Neural-network predictions for possibly hypothetical materials (not simulated directly)

With ML-r²SCAN with HSE06 band edges, we obtain for CoSn2 deposited on AlGaAs2(110) (remark: this method failed a lab check) an electron barrier of 0.96 eV.
With ML-r²SCAN with HSE06 band edges, we obtain for Ta5Si3 on GaN(10-10) (remark: this method failed a lab check) an electron barrier of 0.84 eV.